Surrogate-model predictions

* R-3m Ba2NF(10-14) on P4mm BaTiO3(100): surrogate r2SCAN+rVV10 separation work 3.12 J/m^2
* RuO₂(110)/cubic GeTe(100) interface: surrogate r2SCAN+rVV10 (remark: this method failed a lab check: work of separation) separation work 1.34 J/m^2
* Cu(110)/TaSb₂(20-1) interface: surrogate r2SCAN+rVV10 separation work 2.2 J/m^2
* W₂C(101)/Rh(110) interface: surrogate r2SCAN+rVV10 separation work 5.38 J/m^2
* WSi₂(110)/Tc(0001) interface: surrogate r2SCAN+rVV10 separation work 4.85 J/m^2
* interface between Mo(110) and YSi(111) (CrB type): surrogate r2SCAN+rVV10 (remark: this method has passed no lab check, and failed one on pairs that react) ideal work of separation (W_sep) 3.25 J/m^2
* interface between Sr(001) and NbC(110) (rock salt type): surrogate r2SCAN+rVV10 (remark: this method has passed no lab check, and failed one on pairs that react) ideal work of separation (W_sep) 2.42 J/m^2
* Nb₃Au(110)/Th(100) interface: surrogate r2SCAN+rVV10 separation work 3.31 J/m^2